Machine-learning estimates, not calculations

monoclinic HfO2, Y_Hf-Li_i pair by ML-estimated HSE06 → binding energy at E_F = the host's own trapped hole's level -0.01 eV
α-Al2O3, nearest-neighbor pair of substitutional Na on the Al sublattice and a Na_Al substitution by ML-estimated HSE06 (remark: shallow levels aren't counted) → transition level above valence band (-3/-4) 2.88 eV